Learned estimates of DFT results (not first-principles results):

Q: What does ML-r2SCAN give for rhombohedral Hf2Ti20Rh19Au3 (R3)?
A: The formation energy from the elements is -0.76 eV atom⁻¹.

Task: estimate the ML-r2SCAN result for ScNbNi2Sn2 (Pmn21).
Answer: formation energy from the elements -0.58 eV atom⁻¹

Task: estimate the ML-r2SCAN result for Ba3Cu11Ag3Sn6Pt (P-3).
Answer: formation energy from the elements -0.21 eV atom⁻¹

Q: What does ML-r²SCAN+rVV10 give for rhombohedral Cs2BiInBr6 (R3)?
A: The formation energy from the elements is -1.32 eV atom⁻¹.

Q: What does ML-HSE06+D3 give for trigonal Sm2TeS2 (P-3m1)?
A: The formation energy from the elements is -2.16 eV atom⁻¹.

Task: estimate the ML-r²SCAN+U result for Pb4Ni4CrO3(PO4)(P2O7)3 (P1).
Answer: formation energy from the elements -2.11 eV atom⁻¹

Task: estimate the ML-r2SCAN result for tetragonal Ta5SiZr2 (I4/mcm).
Answer: formation energy from the elements -0.22 eV atom⁻¹

Task: estimate the ML-r²SCAN+D4 result for orthorhombic SrZrSe3 (Pnma).
Answer: formation energy from the elements -1.90 eV atom⁻¹

Q: What does ML-r2SCAN give for cubic CsBaBiTeO6 (F-43m)?
A: The formation energy from the elements is -1.79 eV atom⁻¹.

Q: What does ML-PBEsol give for cubic Hf3AlC (Pm-3m)?
A: The formation energy from the elements is -0.52 eV atom⁻¹.

Task: estimate the ML-r2SCAN result for tetragonal MnZn4Se4O (I-4).
Answer: formation energy from the elements -0.96 eV atom⁻¹

Task: estimate the ML-r2SCAN result for rhombohedral Ba2Ni6GaSb (R-3m).
Answer: formation energy from the elements -0.27 eV atom⁻¹

Q: What does ML-r2SCAN give for tetragonal Ca7La7Sc3ZnIn14 (I4/mmm)?
A: The formation energy from the elements is -0.55 eV atom⁻¹.

Q: What does ML-r2SCAN give for orthorhombic Ca10Nb5Fe3Co2O30 (Pmmm)?
A: The formation energy from the elements is -2.82 eV atom⁻¹.

Task: estimate the ML-r2SCAN result for tetragonal Ni2Y3S3 (I4/mmm).
Answer: formation energy from the elements -1.65 eV atom⁻¹

Task: estimate the ML-r2SCAN result for tetragonal Sr4Au2N (I4/mmm).
Answer: formation energy from the elements -0.68 eV atom⁻¹

Q: What does ML-HSEsol give for cubic MgIn2O4 (Fd-3m)?
A: The formation energy from the elements is -2.02 eV atom⁻¹.

Q: What does ML-r²SCAN+rVV10 give for tetragonal NaInGeSiAs4 (I-4)?
A: The formation energy from the elements is -0.19 eV atom⁻¹.

Task: estimate the ML-r²SCAN+rVV10 result for monoclinic CrPdSeS3 (C2/m).
Answer: formation energy from the elements -0.51 eV atom⁻¹

Q: What does ML-r²SCAN+rVV10 give for monoclinic Sb3MoS6 (P21/c)?
A: The formation energy from the elements is -0.43 eV atom⁻¹.

Task: estimate the ML-r2SCAN result for monoclinic NaGaH3 (P21/c).
Answer: formation energy from the elements -0.17 eV atom⁻¹

Q: What does ML-r²SCAN+rVV10 give for monoclinic POCl2F (P21/c)?
A: The formation energy from the elements is -1.74 eV atom⁻¹.

Q: What does ML-r²SCAN+rVV10 give for tetragonal BaSrPtGa (P4/mmm)?
A: The formation energy from the elements is -0.62 eV atom⁻¹.

Task: estimate the ML-r²SCAN+rVV10 result for PbSiC2 (R3m).
Answer: formation energy from the elements 0.26 eV atom⁻¹